The numbers that follow are not calculations or measurements: all are machine-learned estimates of what the specified method would give. Some random noise has been added.

Method: ML-predicted DFT-HSE06; property: E_bind (neutral pair from neutral constituents, energy released on pairing); structure: Pd on Ga's site next to interstitial Ru in zinc-blende GaSb (F-43m); value: 0.4 eV.
If you need the incremental interstitial binding energy for the complex formed when a single B interstitial joins the vacancy-centred Se2V cluster in Si-I (remark: all defects neutral), ML-predicted DFT-HSE06 gives 3.6 eV.
ML-predicted DFT-r2SCAN puts the segregation energy (dopant energy at the best interface site minus that inside the semiconductor) for the Na (bcc)/Si(100) interface with the Mg-on-Si substitution (remark: an idealized interface) at -2.0 eV.
The ML-predicted DFT-r2SCAN result for the interface segregation energy (lowest-energy interface site minus semiconductor bulk site) of Mn at an interstitial site at the junction of Zr2Si and Si(111) (remark: an idealized interface) is -1.8 eV.
If you need the relaxed work of separation for the Ni(111)/Ta-ended tungsten carbide-type TaN(0001) junction incorporating C at 0.62 monolayer coverage (remark: this method has passed no lab check, and failed one on pairs that react), ML-predicted r2SCAN+rVV10 gives about 4.9 J m⁻².
What does ML-predicted DFT-HSE06 give for the binding energy of the complex for neutral pair from neutral constituents (isolated defects minus complex) of an O interstitial next to a Fe interstitial in zinc-blende Si0.5Ge0.5 (ordered alloy)? 0.8 eV.
With exchange and correlation described by ML-predicted r2SCAN+rVV10, the work of adhesion (energy per area to part the interface into relaxed surfaces, leaving the impurity where the energy is lower) for the Pd(001)/B-ended Mo2B(001) junction incorporating 13.1 atoms/nm² of S (remark: this method has passed no lab check, and failed one on pairs that react) is 2.10 J m⁻².
System: an interstitial H atom added to a vacancy whose nearest neighbours include one Zn in diamond-cubic germanium (Fd-3m, #227); functional: ML-predicted DFT-HSE06; sequential binding energy (energy with which the preformed neutral cluster holds one further neutral interstitial): 2.33 eV.
Our ML-predicted DFT-r2SCAN estimate of the dopant segregation energy (positive if the dopant prefers the semiconductor interior to every interface site) for Pt at an interstitial site at the interface of SiGe(100) with an overlayer of Sc3Si5 (remark: an idealized interface) is -3.1 eV.
With exchange and correlation described by ML-predicted DFT-r2SCAN, the work of separation (relaxed, with the impurity staying on whichever surface gives the lower energy) for Au(111) bonded to CoSi(110) with 0.73 ML of Cr in between (remark: not checked against measurements) is 2.57 J m⁻².
